Q: What does ML-r2SCAN+rVV10 give for a tin(100)/Cu2MgSiS4(010) junction (remark: this method failed a lab check)?
A: The interfacial work of separation is 0.4 J/m².

Q: What does ML-r2SCAN meta-GGA give for monoclinic Rb2Sr2Sb3IrO10 (P21/c, no. 14)?
A: The predicted bandgap energy is 1.3 eV.

Q: What does ML-HSE06 + spin-orbit coupling give for GaPSb (81.25% Sb)/Hg0.1875Mg0.8125Se0.9375Te0.0625, pseudomorphic on In0.27Ga0.73As(110) (remark: this method failed a lab check)?
A: The CBO (Hg0.1875Mg0.8125Se0.9375Te0.0625 − GaP0.1875Sb0.8125) is -0.2 eV.

Task: estimate the ML-r2SCAN meta-GGA result for hexagonal Cr2ZrSb (P63/mmc, no. 194) (remark: without LO-TO splitting).
Answer: highest Γ-point phonon frequency 258 1/cm

Q: What does ML-r2SCAN meta-GGA give for the trigonal Ca2In2SeS4(01-16) surface (P-3m1, no. 164)?
A: The ionization potential (IP) is 5.3 eV.

Task: estimate the ML-r2SCAN+rVV10 result for the cubic CaCdGe(110) surface (F-43m, no. 216).
Answer: specific surface energy 0.9 J/m²

Q: What does ML-RPBE give for the (110) surface of Co2BeAl (Fm-3m)?
A: The adsorption energy of atomic oxygen at the GGA-RPBE level is -0.9 eV.

Task: estimate the ML-r2SCAN meta-GGA result for an isolated Ni impurity in hexagonal barium (Ba) (P63/mmc, no. 194).
Answer: dissolution energy from the elemental solute 0.8 eV

Task: estimate the ML-r2SCAN meta-GGA result for orthorhombic Sc2Rh6Au (Fmmm, no. 69).
Answer: shear modulus 83 GPa

Task: estimate the ML-HSE06 hybrid DFT result for Na2Ag2USe4 (C2/m).
Answer: predicted bandgap energy 1.8 eV

Task: estimate the ML-r2SCAN+D4 result for Th2HfSe6 (R-3).
Answer: shear modulus 14 GPa

Task: estimate the ML-r2SCAN+rVV10 result for non-crystalline Ga2O3-ZnO-GeO2 (30.2 mol% GeO2 and 25.8 mol% Ga2O3, balance ZnO) (remark: a learned potential made the glass).
Answer: formation energy E_f -1.8 eV per atom